compound; symmetry; method; remark; predicted energy band gap [eV]
rhombohedral Hf1 Rb4 Te4; R-3; ML-HSE06 hybrid DFT; -; 3.08
triclinic Be2 Bi5 Gd3 O14; P1; ML-GW (G₀W₀@r2SCAN); -; 3.64
monoclinic Bi2 Cr12 Eu3 O48 Sr6 Zr1; Cm; ML-HSE06 hybrid DFT; -; 0.18
monoclinic Co2 Fe1 O10 P2 Zr1; P21/m; ML-HSE06 hybrid DFT; -; 3.36
triclinic Al2 F13 Pr2; P-1; ML-HSE06 hybrid DFT; 4f levels left out; 2.70
orthorhombic Al2 As1 P1; Cmmm; ML-HSE06 hybrid DFT; -; 1.92
tetragonal As18 Bi2 K3 P1 Rb6; P41; ML-HSE06 hybrid DFT; -; 1.92
tetragonal Ni1 Pd1 Pt1 Sn1; P4/nmm; ML-HSE06 hybrid DFT; -; 0.00
tetragonal Ge1 O8 Sn2 Th1; I-42m; ML-HSE06 hybrid DFT; -; 3.97
trigonal Al4 As3 O21 Pb3 Tl3; P3m1; ML-HSE06 hybrid DFT; -; 3.29
triclinic As3 Cs1 Ge2 Si1; P-1; ML-HSE06 hybrid DFT; -; 1.53
tetragonal Gd5 Ir1 Te4; I4/m; ML-HSE06 hybrid DFT; -; 0.00
tetragonal Bi1 In1 Se5 Sr2; P-421m; ML-HSE06 hybrid DFT; -; 1.73
Mg2SnTe2I2; P-3m1; ML-HSE06 hybrid DFT; -; 1.33
cubic Mg7 O24 Pb8 Sn1; Pm-3m; ML-HSE06 hybrid DFT; -; 0.04
hexagonal Bi1 Ga1 La1; P63/mmc; ML-HSE06 hybrid DFT; -; 0.00
Li7Si15B7C7; R-3c; ML-HSE06 hybrid DFT; -; 1.20
tetragonal Li1 O6 Pt2 Sc1; I-42m; ML-DD-r2SCANH with spin-orbit coupling; -; 3.51
cubic Cl6 Ge1 Pb1 Rb2; Fm-3m; ML-HSE06 hybrid DFT; -; 1.92
monoclinic Rh2 S6 Si1 Zn1; P21/c; ML-HSE06 hybrid DFT; -; 1.92
monoclinic O8 S2 Sn1; C2/m; ML-HSE06 hybrid DFT; -; 4.98
hexagonal Co4 O9 Rh2; P6322; ML-HSE06 hybrid DFT; -; 2.43
orthorhombic Co4 Na4 O5 S5; Cmcm; ML-HSE06 hybrid DFT; -; 1.46
monoclinic B4 O13 Sr7; C2/c; ML-HSE06 hybrid DFT; -; 5.57